README: all listed values are machine-learned estimates of what the stated method would give and should not be cited as calculations or measurements. Some random noise has been added.

Result for interstitial Cr attached to the Zn2V cluster in α-Ge (remark: all defects neutral), ML-predicted DFT-HSE06 level, incremental interstitial binding energy: 2.3 eV.
Modelling a film of titanium nitride (001) on TiSi-terminated pentatitanium trisilicide (0001) (Mn5Si3 structure) with 9.1 atoms of N per square nanometre at the interface (remark: this method has passed no lab check, and failed one on pairs that react) with ML-predicted r2SCAN+rVV10, one finds that the work of adhesion (energy per area to part the interface into relaxed surfaces, leaving the impurity where the energy is lower) is 1.10 J/m².
Our ML-predicted DFT-HSE06 estimate of the pair binding strength (energy by which the neutral pair lies below its separate neutral constituents) for an adsorbed H atom directly beside Ga on the W sublattice in 1L tungsten diselenide is 1.7 eV.
For the E_bind (neutral pair from neutral constituents, energy cost of separating the pair) of Si on Ga's site next to Y on In's site in InGaZnO4 (P2/m, an ordered alloy), ML-predicted DFT-HSE06 yields 0.75 eV.
In the ML-predicted r2SCAN+rVV10 description of Ta-terminated tantalum diboride (0001) (aluminium diboride structure) coated with bismuth(0001), with 10.5 atoms of S per square nanometre at the boundary (remark: this method has passed no lab check, and failed one on pairs that react), the interfacial work of separation is about 0.44 J/m².
Estimated pair binding energy (positive if bound) for neutral pair from neutral constituents for the Pt_{Ge}–Be_{Ge} complex in zinc-blende SiGe (an ordered alloy) (ML-predicted DFT-HSE06): 0.18 eV.
